Estimated by a model fitted to DFT

ML-estimated r²SCAN+rVV10 gives P6/mmm YCu5(0001) on P-3m1 Ge2As2Te5(0001) (remark: this method failed a lab check: work of separation) a work of separation of 1.5 J/m².
ML-estimated r²SCAN+rVV10 gives a GaSb(110) (F$\bar{4}$3m)/Sn$_{2}$S$_{3}$(001) (Pnma) junction a work of separation of 0.2 J/m².
ML-estimated r²SCAN+rVV10 gives Pm-3m HfRu(110) on P63/mmc Er(10-10) a work of separation of 3.3 J/m².
ML-estimated r²SCAN+rVV10 predicts that a MoB(001) (I4$_{1}$/amd)/YAg(100) (Pm$\bar{3}$m) junction has a work of separation of 3.6 J/m².
ML-estimated r²SCAN+rVV10 gives a Sn(110) (I4$_{1}$/amd)/AlAs(110) (F$\bar{4}$3m) junction (remark: this method failed a lab check: work of separation) a work of separation of 0.8 J/m².
ML-estimated r²SCAN+rVV10 predicts that Pm-3m YB6(111) on P4/mmm Ba2Nb5O9(001) has a work of separation of 1 J/m².
ML-estimated r²SCAN+rVV10 gives a KTbS$_{2}$(0001) (R$\bar{3}$m)/TbVO$_{4}$(100) (I4$_{1}$/amd) junction a work of separation of 0.3 J/m².
ML-estimated r²SCAN+rVV10 gives a CaMg$_{2}$Bi$_{2}$(0001) (P$\bar{3}$m1)/Li$_{3}$Sb(111) (Fm$\bar{3}$m) junction a work of separation of 1.2 J/m².
ML-estimated r²SCAN+rVV10 predicts that a HoTl(100) (Pm$\bar{3}$m)/Bi$_{4}$Se$_{3}$(0001) (R$\bar{3}$m) junction has a work of separation of 2.7 J/m².
ML-estimated r²SCAN+rVV10 gives a Nb$_{3}$B$_{2}$(111) (P4/mbm)/TiB$_{2}$(0001) (P6/mmm) junction a work of separation of 5.4 J/m².
ML-estimated r²SCAN+rVV10 gives a P(010) (Cmce)/LaTaO$_{4}$(100) (P2$_{1}$/c) junction a work of separation of 0.5 J/m².
ML-estimated r²SCAN+rVV10 gives P63/mcm Hf5Ge3(0001) on Fm-3m CaF2(111) (remark: this method failed a lab check: work of separation) a work of separation of 0.9 J/m².
ML-estimated r²SCAN+rVV10 predicts that a RuAs$_{2}$(001) (Pnnm)/BaPdS$_{2}$(110) (Cmcm) junction has a work of separation of 1.2 J/m².
ML-estimated r²SCAN+rVV10 gives a RhSi(111) (P2$_{1}$3)/Sn(110) (I4$_{1}$/amd) junction a work of separation of 2.5 J/m².
ML-estimated r²SCAN+rVV10 gives R-3m CaCN2(01-12) on Fm-3m KH(100) a work of separation of 0.3 J/m².
ML-estimated r²SCAN+rVV10 gives a CuAu$_{3}$(100) (Pm$\bar{3}$m)/SrZrO$_{3}$(010) (Pnma) junction (remark: this method failed a lab check: work of separation) a work of separation of 1.4 J/m².
ML-estimated r²SCAN+rVV10 predicts that a Hf$_{3}$AlN(021) (Cmcm)/KDyS$_{2}$(10$\bar{1}$4) (R$\bar{3}$m) junction (remark: this method failed a lab check: work of separation) has a work of separation of 1.5 J/m².
ML-estimated r²SCAN+rVV10 predicts that a Ni$_{3}$P(110) (I$\bar{4}$)/CrSb(10$\bar{1}$0) (P6$_{3}$/mmc) junction has a work of separation of 1.8 J/m².
ML-estimated r²SCAN+rVV10 gives I41md NbAs(001) on Fddd TiSi2(010) a work of separation of 3.7 J/m².
ML-estimated r²SCAN+rVV10 predicts that a GaAs(100) (F$\bar{4}$3m)/MgMoN$_{2}$(10$\bar{1}$2) (P6$_{3}$/mmc) junction has a work of separation of 1.4 J/m².
ML-estimated r²SCAN+rVV10 gives a TiGa$_{3}$(001) (I4/mmm)/Hf$_{3}$Ge(100) (P4$_{2}$/n) junction a work of separation of 3.3 J/m².
ML-estimated r²SCAN+rVV10 predicts that Im-3m K(111) on R-3m Ti5Al2C3(0001) has a work of separation of 0.8 J/m².
ML-estimated r²SCAN+rVV10 gives CoAl(110) on Si$_{3}$N$_{4}$(10$\bar{1}$0) (β-silicon nitride type) (remark: this method failed its lab check) a work of separation of 2.1 J/m².
ML-estimated r²SCAN+rVV10 predicts that Hf(0001) on TiAl-terminated antiperovskite-type Ti$_{3}$AlC(001) (remark: this method has passed no lab check, and failed one on pairs that react) has a work of separation of 3.5 J/m².